Within ML-HSE06 + spin-orbit coupling, In0.5Al0.1875Ga0.3125As/AlAs0.3125Sb0.6875 on InP(001) is found to have an estimated Eg(In0.5Al0.1875Ga0.3125As) of 0.9 eV.

Within ML-HSE06 + spin-orbit coupling, the interface of In0.4375Ga0.5625As0.375Sb0.625 with Al0.8125In0.1875As, pseudomorphic on In0.215Ga0.785As(001) is found to have an estimated Eg(In0.4375Ga0.5625As0.375Sb0.625) of 0.34 eV.

Within ML-HSE06 + spin-orbit coupling, the interface of AlSb with Al0.25In0.75P, pseudomorphic on InP(001) is found to have an estimated Eg(AlSb) of 1.1 eV.

the interface of Zn0.25Mg0.75S0.4375Te0.5625 with Mg0.625Zn0.375Te, pseudomorphic on InAs0.375P0.625(001) was studied in ML-HSE06 + spin-orbit coupling, where its estimated Eg(Zn0.25Mg0.75S0.4375Te0.5625) equals 2.5 eV.

InAs0.375P0.625/Cd0.6875Mg0.3125S0.875Se0.125 on ZnTe(001) was studied in ML-HSE06 + spin-orbit coupling, where its estimated Eg(InAs0.375P0.625) equals 0.8 eV.

In0.125Ga0.875As0.8125P0.1875/In0.5Al0.25Ga0.25As0.3125P0.6875 on GaAs(001) was studied in ML-HSE06 + spin-orbit coupling, where its estimated Eg(In0.125Ga0.875As0.8125P0.1875) equals 1.3 eV.

Within ML-HSE06 + spin-orbit coupling, In0.0625Al0.4375Ga0.5As/GaP on GaAs(110) is found to have an estimated Eg(In0.0625Al0.4375Ga0.5As) of 1.8 eV.

In0.25Ga0.75As/In0.6875Al0.3125P on InP(001) was studied in ML-HSE06 + spin-orbit coupling, where its estimated Eg(In0.25Ga0.75As) equals 0.6 eV.

the interface of Cd0.6875Zn0.3125S with MgS, pseudomorphic on GaSb(001) was studied in ML-HSE06 + spin-orbit coupling, where its estimated Eg(Zn0.3125Cd0.6875S) equals 1.7 eV.

the interface of Cd0.9375Mg0.0625S0.875Te0.125 with Zn0.1875Cd0.8125Te0.375Se0.625, pseudomorphic on ZnS0.125Te0.875(001) was studied in ML-HSE06 + spin-orbit coupling, where its estimated Eg(Cd0.9375Mg0.0625S0.875Te0.125) equals 1.7 eV.

Within ML-HSE06 + spin-orbit coupling, the interface of Mg0.3125Zn0.6875Se with Ge0.3125Si0.6875, pseudomorphic on Si0.75Ge0.25(001) is found to have an estimated Eg(Zn0.6875Mg0.3125Se) of 2.3 eV.

the interface of CdTe with In0.75Al0.25As0.125Sb0.875, pseudomorphic on InSb(110) was studied in ML-HSE06 + spin-orbit coupling, where its estimated Eg(CdTe) equals 1.2 eV.